# Predictions of a model fitted to DFT for materials that may not exist

ML-r2SCAN+rVV10 gives amorphous Si71Ni21Bi8 oxide (remark: a learned potential made the glass) a density of 3.11 g/cm³.

ML-r²SCAN gives Nd3CuGeS7 (space group P63) a formation energy of -1.73 eV per atom.

ML-r2SCAN with HSE06 band edges gives the S$_{\mathrm{N}}$ defect in orthorhombic Zn$_2$GaO$_2$N (space group #36) (remark: further charges may be stable) a transition level above valence band (+1/0) of 2.65 eV.

ML-r²SCAN gives the (010) surface of Ba4In4FeSn4Ir3 (space group Immm) a work function of 3.29 eV.

ML-r2SCAN with HSE06's shift gives amorphous Al$_{0.6}$Si$_{0.22}$La$_{0.18}$O$_{1.61}$ (remark: a learned potential made the glass; this method failed a lab check) an estimated Tauc gap of 6.44 eV.

ML-r2SCAN+rVV10 predicts that amorphous Ti$_{0.43}$Y$_{0.42}$B$_{0.15}$O$_{1.715}$ (remark: a learned potential made the glass) has a density of 4.38 g/cm³.

ML-HSE predicts that a (131)-oriented surface of orthorhombic CsAgCl$_2$ (from the bulk band edges) has an ionization energy of 6.07 eV.

ML-r2SCAN and r2SCAN+rVV10 gives monoclinic Sr$_4$Y$_4$Cu$_4$Te$_9$S$_3$ (space group #4) a static dielectric constant of 15.9.

ML-r2SCAN+rVV10 gives monoclinic C$_6$H$_{13}$Cl$_2$NO$_5$ (space group #4) a shear modulus of 7.0 GPa.

ML-r2SCAN+U gives monoclinic K$_2$V(PO$_4$)$_2$ (space group #12) a bulk modulus of 49.0 GPa.

ML-r2SCAN+U gives monoclinic Mn$_2$NiF$_8$ (space group #5) a formation energy of -2.57 eV per atom.

ML-r²SCAN predicts that the (01-15) surface of As3Ag2Al7 (space group R-3m) has a work function of 4.29 eV.

ML-r2SCAN+rVV10 predicts that Fm-3m CoSi2(110) on P21/c As2Se3(010) (remark: this method failed a lab check) has a work of separation of 1.03 J/m².

ML-r2SCAN+rVV10 predicts that rhombohedral Cs$_2$Sc$_2$ZrSe$_6$ (space group #148) has a hole mass of 0.55 m_e.

ML-r²SCAN gives amorphous Y$_{0.53}$Sr$_{0.38}$Si$_{0.09}$O$_{1.355}$ (remark: a learned potential made the glass) a formation energy of -3.34 eV/atom.

ML-r2SCAN+rVV10 predicts that rhombohedral NaNO$_3$(0001) on top of trigonal SrSb$_2$O$_6$(10-11) (remark: this method failed a lab check) has a work of separation of 0.61 J/m².